- largely disordered Sr on amorphous Al2O3 with 2 O/nm² between them: ML-r²SCAN (remark: a learned potential made the glass; this method failed a lab check) metal gate effective work function 3.12 eV
- Ta₂NbW [P4/mmm]: ML-r²SCAN plasma frequency 7.85 eV